# Output of a DFT surrogate for real and hypothetical materials

ML-r2SCAN+rVV10 with HSE06 band edges run on Ru(0001) on orthorhombic perovskite-type YAlO3(100) finished: electron barrier = 3.41 eV
ML-r2SCAN+rVV10 with HSE06 band edges run on CoAl(110) on PbO(001) (litharge structure) finished: electron barrier = 0.76 eV
ML-r2SCAN+rVV10 with HSE06 band edges run on CuPd(110) on Sr-ended SrHfO3(010) (orthorhombic perovskite structure) finished: electron barrier = 3.03 eV
ML-r2SCAN+rVV10 with HSE06 band edges run on Pd(001) on thortveitite-type Y2Si2O7(111) finished: electron barrier = 3.08 eV
ML-r2SCAN+rVV10 with HSE06 band edges run on Pt(111) on wurtzite-type ZnO(10−10) finished: electron barrier = 0.72 eV
ML-r2SCAN+rVV10 with HSE06 band edges run on Pd(001) on fluorite-type ThO2(110) finished: electron barrier = 3.66 eV
ML-r2SCAN+rVV10 with HSE06 band edges run on Al(111) on LaScO3(100) (orthorhombic perovskite structure) finished: electron barrier = 1.70 eV
ML-r2SCAN+rVV10 with HSE06 band edges run on CuZn(110) on scheelite-type CaWO4(001) finished: electron barrier = 1.20 eV